Machine-learning estimates, not calculations

Crystal	Functional	Remark	Ideal work of separation [J m-2]
PdCoO$_{2}$ (01$\bar{1}$5) on potassium magnesium fluoride (100)	ML-r2SCAN+rVV10	this method failed a lab check: work of separation	0.89
thorium mononitride (110) on TbHg (111)	ML-r2SCAN+rVV10	-	2.52
ruthenium diboride (110) on Bi$_{2}$TeO$_{5}$ (100)	ML-r2SCAN+rVV10	this method failed a lab check: work of separation	1.35
Cu$_{2}$SnTe$_{3}$ (101) on Ru$_{7}$B$_{3}$ (0001)	ML-r2SCAN+rVV10	-	2.99
strontium zinc oxide (100) on RbLuO$_{2}$ (0001)	ML-r2SCAN+rVV10	-	1.32
P63/mmc Nd(0001) on P6/mmm ThNi2(0001)	ML-r2SCAN+rVV10	-	3.19
Pm-3m TbHg(111) on I4/mmm TaNi2(110)	ML-r2SCAN+rVV10	-	3.11
NdPt$_{2}$ (110) on niobium-tin (110)	ML-r2SCAN+rVV10	-	4.84
Pm-3m BaNbO3(100) on P4/nmm CaHBr(001)	ML-r2SCAN+rVV10	this method failed a lab check: work of separation	0.58
Si-terminated W5Si3-structured pentamolybdenum trisilicide (110)–antimony (0001) interface	ML-r2SCAN+rVV10	this method has passed no lab check, and failed one on pairs that react	0.97
AuZn (110) on SrCaSi (100)	ML-r2SCAN+rVV10	this method failed a lab check: work of separation	1.96
carbon (110) (diamond type)–bismuth (0001) interface	ML-r2SCAN+rVV10	this method failed its lab check	1.95
I41/a BaMoO4(001) on P4mm BaTiO3(100)	ML-r2SCAN+rVV10	-	1.18
PrPt$_{2}$ (111) on nickel disilicide (111)	ML-r2SCAN+rVV10	-	3.06
P4/mmm MnGa(001) on P42/nmc ZrO2(001)	ML-r2SCAN+rVV10	this method failed a lab check: work of separation	1.84
Ag$_{3}$Sn (100) on PdCu$_{3}$ (100)	ML-r2SCAN+rVV10	-	2.67
Hf$_{3}$Te$_{2}$ (001) on Ag$_{3}$Sn (100)	ML-r2SCAN+rVV10	-	0.57
I4/m Ti5Te4(100) on P-3m1 BaMg2As2(0001)	ML-r2SCAN+rVV10	this method failed a lab check: work of separation	0.38
aluminum tetraoxycarbide (010) on rhodium(III) sulfide (100)	ML-r2SCAN+rVV10	-	0.92
titanium disilicide (010) (Fddd) on VNi$_{3}$ (112)	ML-r2SCAN+rVV10	-	4.18
diyttrium carbide (0001) on aluminum diboride (0001)	ML-r2SCAN+rVV10	-	4.02
antimony telluride (0001) on indium arsenide (111)A	ML-r2SCAN+rVV10	-	0.37
LaOS (111) on silicon (100)	ML-r2SCAN+rVV10	-	1.03
hexagonal gallium nitride (10$\bar{1}$0) on cadmium chloride (0001)	ML-r2SCAN+rVV10	-	0.31
antimony (01$\bar{1}$5) on barium hexafluorostannate (11$\bar{2}$0)	ML-r2SCAN+rVV10	this method failed a lab check: work of separation	0.25
Fm-3m Ni(100) on I4/mmm NbPd3(001)	ML-r2SCAN+rVV10	-	5.16
scheelite-structured lead tungstate (101)–titanium (0001) interface	ML-r2SCAN+rVV10	this method failed a lab check: a work of adhesion's change between two substrates	2.35
I41/a BaMoO4(001) on Immm K2PtS2(001)	ML-r2SCAN+rVV10	-	0.29
ThNi$_{2}$ (10$\bar{1}$1) on tantalum phosphide (103)	ML-r2SCAN+rVV10	-	3.11
diplatinum silicide (101) on BaHfN$_{2}$ (001)	ML-r2SCAN+rVV10	this method failed a lab check: work of separation	1.25
TiRu (100) on gadolinium indate (10$\bar{1}$0)	ML-r2SCAN+rVV10	this method failed a lab check: work of separation	3.47
YZn (110) on CuAu$_{3}$ (110)	ML-r2SCAN+rVV10	-	3.38